Neural-network predictions for real and hypothetical materials (not first-principles results):

Si(110) contacted by YPd3, with P segregation by ML-r²SCAN → interfacial energy -0.06 J/m²
triclinic CsCu2IBrCl [P-1] by ML-r2SCAN+rVV10 → hole effective mass 4.2 m0
melt-quenched amorphous Ga31.7Si6.9O61.4 by ML-r2SCAN+rVV10 (remark: a learned potential made the glass) → ΔE_form -2.18 eV per atom
Cs3Na3Gd2I6Br6 [P4/mnc] by ML-r2SCAN+rVV10 → hole effective mass 2.06 m0